Predictions of a model fitted to DFT for possibly hypothetical materials (not calculations):

ML-r²SCAN predicts that La2Au3Al6 in P-62m has an estimated energy gap of 0.00 eV. ML-r²SCAN gives Yb on top of H-terminated diamond(100) an interfacial energy γ of 1.05 J m⁻².